| Crystal | Space group | System | Functional | Remark | Result |
|---|---|---|---|---|---|
| PrGeBO5 | #26 | at 300 kelvin | ML-DFT (r2SCAN) | - | lattice thermal conductivity without isotope scattering 5.3 W m⁻¹ K⁻¹ |
| FeGe/AlGaSb2(110) interface | - | - | ML-DFT (r2SCAN) | - | interfacial energy per unit area (γ_int) 1.37 J/m² |
| a-Zr19.8Hf7.5Nb5.2O67.5 | - | - | ML-r2SCAN+rVV10 | a learned potential made the glass | density ρ 6.29 g/cm3 |
| GaAs0.0625P0.8125Sb0.125/InP heterostructure on a (001) GaAs substrate | - | - | ML-HSE06+SOC | this method failed a lab check | conduction-band edge of InP above that of GaAs0.0625P0.8125Sb0.125 -0.31 eV |